Estimated by a model fitted to DFT

alpha-Al2O3 (R-3c), single Cl atom replacing O with a single Co interstitial as its nearest neighbour by estimated HSE06 → binding energy (positive if they attract) (Cl_O(-1) + Co_i(-1) → Cl_O–Co_i(-2)) 0.87 eV
wurtzite GaN, single Y atom replacing Ga next to an extra Cl atom between lattice sites by surrogate HSE06 (remark: shallow levels aren't counted) → transition level above valence band (0/-1) 2.46 eV